Machine-learning estimates, not calculations

| formula | symmetry | case | method | result |
|---|---|---|---|---|
| beta-Ga2O3 | C2/m | Ag atom occupying a Ga site next to a N_i interstitial | surrogate HSE06 | binding energy for Ag_Ga(-1) + N_i(+1) → Ag_Ga–N_i(0) 1.77 eV |
| zinc-blende InP | - | F_i-O_i pair | surrogate HSE06 | binding energy (positive if they attract) (Fermi level at mid-gap) 0.39 eV |
| cubic BN | - | Ru interstitial, q = 0 | ML-predicted r2SCAN | rate-limiting migration barrier 1.4 eV |
| anatase TiO2 | - | F on the O site paired with a O vacancy in the +1 charge state | ML-predicted r2SCAN | long-range migration barrier 2.23 eV |
| diamond (C) | - | As at a site normally held by C directly beside the Ti_C substitutional defect | estimated HSE06 | energy gain upon As_C(+1) + Ti_C(-1) → As_C–Ti_C(0) 1.22 eV |
| HfZrO4 | Pc | complex of gallium in place of one zirconium atom and scandium at a hafnium site, an ordered alloy | ML-HSE06 | energy released by the reaction Ga_Zr(-1) + Sc_Hf(-1) → Ga_Zr–Sc_Hf(-2) -0.07 eV |
| wurtzite AlN | - | 1NN complex of As substituting for N with the Fe_i defect | estimated HSE06 | binding energy of the complex formed via As_N(+1) + Fe_i(+2) → As_N–Fe_i(+3) 0.08 eV |
| CdTe | - | Sr_Cd–V_Cd pair, q = -2, zinc-blende | ML-r2SCAN | rate-limiting migration barrier 1.66 eV |